Al2Ge2O7 in P2/m, No. 10 by ML-DFT-r2SCAN => electronic permittivity by r2SCAN 3.11
Cu2HgO4 in I4_1/a, No. 88 by ML-DFT-HSE06 => electronic permittivity 8.3
Cu2Mg3O5 in Immm, No. 71 by ML-PBEsol+U => electronic permittivity 5.86
CdZnSe2 in Cm by ML-r2SCAN and r2SCAN+rVV10 => electronic permittivity 6.47
V2Cu2O7 in C2/c, No. 15 by ML-r2SCAN and HSE06 => electronic permittivity 4.13
K2MgN12 in C2/m, No. 12 by ML-DFT-r2SCAN => electronic permittivity 2.51
Cs8PoTe3Br6Cl18 in P2_1/c, No. 14 by ML-r2SCAN and r2SCAN+rVV10 => electronic permittivity 3.44
TaPaBaO6 in P312, No. 149 by ML-DFT-r2SCAN => electronic permittivity 3.74
Be4Ca3Si4B4O21 in P2_1/c, No. 14 by ML-DFT-r2SCAN => electronic permittivity 2.85
Cu3Fe4Ti2GdO15 in P1, No. 1 by ML-r2SCAN+U and HSE06 => electronic permittivity 6.52
La2Te2O in Pmmm by ML-r2SCAN and r2SCAN+rVV10 => electronic permittivity 7.60
Be4Sm4SiGeO14 in P-1, No. 2 by ML-DFT-HSE06 => electronic permittivity 3.44
CaBa2O3 in P-3m1, No. 164 by ML-DFT-HSE06 => electronic permittivity 3.63
Mg3B2N4 in P2/c, No. 13 by ML-DFT-r2SCAN => electronic permittivity by r2SCAN 3.64
Al2GaInO6 in Cm, No. 8 by ML-DFT-r2SCAN => electronic permittivity by r2SCAN 3.41
OP in P-62m, No. 189 by ML-DFT-HSE06 => electronic permittivity 3.65